Estimated by a model fitted to DFT

- crystalline InGaZnO4, with Ga and Zn ordered in rows, Ge_Zn-O_i pair: ML-predicted HSE06 binding energy with the Fermi level at the conduction band's bottom 1.78 eV
- wurtzite GaN, vacant Ga site as a nearest neighbour of P occupying one Ga site: ML-HSE06 pair binding energy (P_Ga(+2) + v_Ga(-1) → P_Ga–v_Ga(+1)) 1.82 eV
- cubic GaAs, Cd on Ga's site next to interstitial C: ML-HSE06 binding energy for E_F pinned at mid-gap 0.28 eV
- diamond (C), interstitial Na atom and the Al-on-C substitution on neighbouring sites: ML-estimated HSE06 equilibrium binding energy at the valence band's top 0.73 eV
- silicon, nearest-neighbor pair of a Ni atom at an interstitial site and an extra, interstitial Li atom: ML-HSE06 binding energy of the +1 complex 0.08 eV
- 4H-silicon carbide, potassium interstitial next to vanadium substituting for silicon: ML-HSE06 hybrid DFT binding energy (positive if they attract) (vanadium_Si(+1) + K_i(+1) → vanadium_Si–K_i(+2)) 0.03 eV
- rutile SnO2 (P42/mnm), single Al atom replacing Sn with the Te_O substitutional defect as its nearest neighbour: ML-HSE06 binding energy associated with Al_Sn(-1) + Te_O(+2) → Al_Sn–Te_O(+1) 1.95 eV
- β-Ga2O3, Mg_Ga substitution next to substitutional W on the Ga sublattice: estimated HSE06 Fermi-level-dependent binding energy at mid-gap 0.97 eV
- zircon-type HfSiO4, nearest-neighbor pair of yttrium substituting for silicon and a Mg_Hf substitution: ML-HSE06 neutral complex dissociation energy 1.68 eV
- Hf0.5Zr0.5O2 in hafnia's polar orthorhombic form, with Hf and Zr in alternate (001) planes, extra F atom between lattice sites and one La atom in place of a host Hf atom side by side: surrogate HSE06 binding energy at E_F = the host's own trapped hole's level 1.13 eV
- monoclinic ZrO2, Sc_Zr-Cu_i pair: estimated HSE06 energy gain upon Sc_Zr(-1) + Cu_i(+1) → Sc_Zr–Cu_i(0) 0.47 eV
- 2H-WS2 (P63/mmc), cadmium replacing a tungsten atom paired with substitutional germanium on the tungsten sublattice: ML-predicted HSE06 binding energy for all-neutral constituents 0.38 eV